Neural-network predictions for known or invented materials (not calculations)

formula & symmetry & theory & remark & top zone-centre optical mode [cm-1] \\
\hline
CoNbO4 & P42/m & ML-r2SCAN & without LO-TO splitting & 855 \\
monoclinic Sn2Mg2AsP3 & #15 & ML-r2SCAN & without LO-TO splitting & 360 \\
monoclinic SnInS3 & #12 & ML-r²SCAN+rVV10 & without LO-TO splitting & 322 \\
Ag3Cd2Cl8 & P21/c & ML-r²SCAN+rVV10 & without LO-TO splitting & 267 \\
trigonal TiKIO6 & #149 & ML-HSE06 & without LO-TO splitting & 737 \\
rhombohedral MnSeO3 & #161 & ML-r²SCAN+U & without LO-TO splitting & 796 \\
monoclinic Cu4Sb3AsF20 & #15 & ML-r²SCAN+U & without LO-TO splitting & 689 \\
rhombohedral Mo2Be2BN5 & #160 & ML-r2SCAN & without LO-TO splitting & 1022 \\
Ba2NiGe2H4F8 & P-1 & ML-r²SCAN+U & without LO-TO splitting & 2483 \\
triclinic Pb8H10CoN4O6S2 & #2 & ML-r²SCAN+rVV10 & without LO-TO splitting & 3597 \\
triclinic PdAg3YO4 & #1 & ML-r2SCAN & without LO-TO splitting & 584 \\
monoclinic TiZr4Ca4O13 & #14 & ML-r2SCAN & without LO-TO splitting & 723 \\
tetragonal Ta2BaCs2O7 & #139 & ML-r2SCAN & without LO-TO splitting & 744 \\
orthorhombic GaZn2SbN4 & #31 & ML-r²SCAN+rVV10 & without LO-TO splitting & 720 \\
Li6Cu9(PO4)8 & P-1 & ML-r²SCAN+U & without LO-TO splitting & 1171 \\
BaTaV2O8 & P1 & ML-r²SCAN+U & without LO-TO splitting & 959 \\
MnGe2 & P6222 & ML-r2SCAN & without LO-TO splitting & 261 \\
trigonal Au3NaS2 & #164 & ML-r²SCAN+rVV10 & without LO-TO splitting & 344 \\
orthorhombic AuRb2As & #63 & ML-r²SCAN+rVV10 & without LO-TO splitting & 205 \\
tetragonal MnCu2SiS4 & #121 & ML-r2SCAN & without LO-TO splitting & 494 \\
orthorhombic Sc4Pr3Sr2ClO12 & #62 & ML-r2SCAN & without LO-TO splitting & 692 \\
hexagonal NbLi2O6 & #173 & ML-r2SCAN & without LO-TO splitting & 1051 \\
Zr2IrLiGe2 & I-42d & ML-r2SCAN & without LO-TO splitting & 358 \\
rhombohedral CdPrPO & #166 & ML-r2SCAN & without LO-TO splitting & 415 \\